Task: estimate the ML-DFT-r2SCAN result for a (311)-oriented ZrTiZn4 surface (F-43m).
Answer: surface energy 1.7 J/m^2

Task: estimate the ML-r²SCAN+rVV10 result for C2H4N4S (R3).
Answer: hole effective mass 8 m_e

Q: What does ML-DFT-r2SCAN give for Li2Ba4OF8 (P4/mmm)?
A: The rigidity modulus is 31 GPa.

Q: What does ML-DFT-r2SCAN give for a-Se50Si31Sn14Sb5 (remark: a learned potential made the glass)?
A: The low-frequency dielectric constant is 13.